Estimates, from a fitted model

For each compound: ML-estimated volume per atom [Å³]; ML-estimated Debye temperature Θ_D [K]; ML-estimated bulk modulus [GPa]
Li₂B₃VSe₈: 20.7 205 26.7
Bi₂Te₂.₈₅Se₀.₁₅: 33.5 161 35.6
SnEuCa (Pnma, No. 62): 33.4 214 34.5
SrTiSi₃O₉: 12.69 598 119
Ga₆MnO₅Br₂H₄: 16.11 248 35.1
Pb₁₀H₇SBr₂N: 21.9 130 25.5
Na₂Ca₀.₀₀₄Se₀.₀₅S₀.₉₅O₄: 12.72 429 42.8
Zn₅Al₁₄SiHO₂₈: 9.39 753 195
InCe₂H₂: 20.4 251 55
AuSe₃O₉F₃: 15.04 196 17.0
SbH₃O₄: 8.86 456 57
Dy₅Eu₂BrO₉: 16.12 334 115
Ba₄Si₂O₉H₂ (Cmc2₁, No. 36): 14.76 317 66
BaEu₂S₄ (I-42d, No. 122): 24.6 244 64
CaYb2S4: 23.1 277 70
Cs₅.₇Na₀.₃P₄Mn₃S₁₆: 28.7 184 18.8